Machine-learning estimates, not calculations

P63/mmc Tc(0001) on P-62m Pd2Si(10-10)
functional: ML-predicted r2SCAN+rVV10
work of separation W_sep: 3.9 J m⁻²

Y2C(0001) [R-3m]/C(110) [Fd-3m]
functional: ML-predicted r2SCAN+rVV10
remark: this method failed a lab check: work of separation
work of separation W_sep: 4.08 J m⁻²

Mg(10-11) [P6_3/mmc]/BaTiO3(11-20) [R3m]
functional: ML-predicted r2SCAN+rVV10
remark: this method failed a lab check: work of separation
work of separation W_sep: 1.26 J m⁻²

Sb2Te(0001) [P-3m1]/GeS(100) [Pnma]
functional: ML-predicted r2SCAN+rVV10
remark: this method failed a lab check: work of separation
work of separation W_sep: 0.32 J m⁻²

Fm-3m Al(100) on Pmn21 Cu3AsS4(110)
functional: ML-predicted r2SCAN+rVV10
remark: this method failed a lab check: work of separation
work of separation W_sep: 1.36 J m⁻²

NbSe2(0001) [P6_3/mmc]/BaAg5(10-10) [P6/mmm]
functional: ML-predicted r2SCAN+rVV10
work of separation W_sep: 1.63 J m⁻²

TaB(111) [Cmcm]/AgInSe2(110) [I-42d]
functional: ML-predicted r2SCAN+rVV10
remark: this method failed a lab check: work of separation
work of separation W_sep: 1.68 J m⁻²

GeO2(110) (rutile type)/Mg(0001) interface
functional: ML-predicted r2SCAN+rVV10
remark: this method failed a lab check: a work of adhesion's change between two substrates
work of separation W_sep: 1.74 J m⁻²